These calculated values have been blurred a little, so none is exact

At the approximate HSE06 level, a pair made of Zn replacing Ga and Mn replacing Ga in GaN shows a (-1/-2) thermodynamic transition level above the valence band edge of 2 eV.
At the approximate HSE06 level, Zr replacing La in hexagonal La2O3 shows a (+1/-1) thermodynamic transition level above the valence band edge of 4.86 eV.
At the approximate HSE06 level, Al on Ge's site next to Al on Ge's site in alpha-quartz GeO2 (P3121) shows a (-1/-2) thermodynamic transition level above the valence band edge of 3.5 eV.
At the approximate HSE06 level, a pair made of B replacing C and B replacing C in beta-SiC shows a (+1/0) thermodynamic transition level above the valence band edge of 0.72 eV.
At the approximate HSE06 level, a pair made of Zr replacing Al and Y replacing Al in AlN shows a (0/-1) thermodynamic transition level above the valence band edge of 4.75 eV.
According to approximate HSE06, a pair made of Ti replacing Hf and N replacing O in monoclinic HfO2 has a (-1/-2) thermodynamic transition level above the valence band edge of 4.52 eV.
According to approximate HSE06, Be on B's site next to C on B's site in BN (F-43m) has a (0/-2) thermodynamic transition level above the valence band edge of 5.59 eV.
According to approximate HSE06, a pair made of a vacant O site and Hf replacing Y in cubic Y2O3 has a (+3/+2) thermodynamic transition level above the valence band edge of 3.3 eV.
At the approximate HSE06 level, a pair made of Zn replacing Al and Si replacing Al in alpha-Al2O3 shows a (+2/+1) thermodynamic transition level above the valence band edge of -0.44 eV.
According to approximate HSE06, a pair made of Sr replacing La and Mg replacing Al in rhombohedral perovskite LaAlO3 (remark: the host may rearrange around Mg_Al–Sr_La(+2); the host may rearrange around Mg_Al–Sr_La(+1)) has a (+2/+1) thermodynamic transition level above the valence band edge of 0.23 eV.
According to approximate HSE06, a pair made of a vacant Ga site and S replacing P in GaP has a (-1/-2) thermodynamic transition level above the valence band edge of 0.82 eV.
According to approximate HSE06, a pair made of P replacing Si and B replacing Si in hafnon (HfSiO4) has a (+1/0) thermodynamic transition level above the valence band edge of 0.34 eV.
At the approximate HSE06 level, a pair made of S replacing O and Li replacing Zn in ZnO (remark: Li_Zn–S_O(+5) can rearrange into a lower defect; Li_Zn–S_O(+5) may not be converged; Li_Zn–S_O(+3) has rearranged away from the named sites; Li_Zn–S_O(+3) may not be converged) shows a (+5/+3) thermodynamic transition level above the valence band edge of -0.36 eV.
At the approximate HSE06 level, a pair made of a H interstitial and B replacing Si in quartz (SiO2) (P3_221) (remark: B_Si–H_i(-2) is lower with its parts further apart; the host may rearrange around B_Si–H_i(-2)) shows a (0/-2) thermodynamic transition level above the valence band edge of 6.47 eV.
At the approximate HSE06 level, a pair made of a vacant Zr site and Hf replacing Zr in m-ZrO2 (remark: the host may rearrange around Hf_Zr–v_Zr(-1); Hf_Zr–v_Zr can rearrange into a lower defect) shows a (-1/-4) thermodynamic transition level above the valence band edge of 2.35 eV.
At the approximate HSE06 level, a pair made of a vacant N site and B replacing Si in sinoite (Si2N2O) (remark: B_Si–v_N can rearrange into a lower defect) shows a (0/-2) thermodynamic transition level above the valence band edge of 5.59 eV.
At the approximate HSE06 level, a pair made of a substitutional Zn dopant and a substitutional Te dopant in Si shows a (+1/0) thermodynamic transition level above the valence band edge of -0.58 eV.
At the approximate HSE06 level, a vacant Se site in 2H-WSe2 (P6_3/mmc) shows a (0/-1) thermodynamic transition level above the valence band edge of 1.18 eV.
According to approximate HSE06, Hf on Ga's site next to N on O's site in β-Ga2O3 (C2/m) has a (+2/+1) thermodynamic transition level above the valence band edge of 0.84 eV.
At the approximate HSE06 level, Ti on In's site next to a vacancy of In in bixbyite In2O3 (Ia-3) (remark: the host may rearrange around Ti_In–v_In(+1)) shows a (+1/-2) thermodynamic transition level above the valence band edge of 1.98 eV.
According to approximate HSE06, Ti replacing W in tungstenite (WS2) (P6_3/mmc) has a (0/-1) thermodynamic transition level above the valence band edge of 0 eV.
At the approximate HSE06 level, Be on Ga's site next to Cu on Ga's site in zinc-blende GaAs (F-43m) shows a (-1/-2) thermodynamic transition level above the valence band edge of -0.08 eV.
At the approximate HSE06 level, a pair made of a H interstitial and Ti replacing Si in beta-Si3N4 (P6_3/m) shows a (+1/0) thermodynamic transition level above the valence band edge of 2.81 eV.
At the approximate HSE06 level, Ga replacing Sn in rutile SnO2 (P4_2/mnm) shows a (+1/0) thermodynamic transition level above the valence band edge of 0.39 eV.
At the approximate HSE06 level, a pair made of the vacancy and a substitutional Ga dopant in Ge shows a (-2/-3) thermodynamic transition level above the valence band edge of 0.58 eV.
At the approximate HSE06 level, a pair made of a H interstitial and Ag replacing Zn in cubic ZnS shows a (0/-2) thermodynamic transition level above the valence band edge of 3.13 eV.
According to approximate HSE06, a pair made of a vacant Cd site and As replacing Te in CdTe (remark: As_Te–v_Cd(+2) can rearrange into a lower defect; the host may rearrange around As_Te–v_Cd(-1); As_Te–v_Cd can rearrange into a lower defect) has a (+2/-1) thermodynamic transition level above the valence band edge of 0.68 eV.